Surrogate-model predictions

With ML-predicted r2SCAN+rVV10, we obtain for P63/mmc Ti(10-10) on Fm-3m Ba2MgWO6(100) (remark: this method failed a lab check: work of separation) a separation work of 3.4 J m⁻².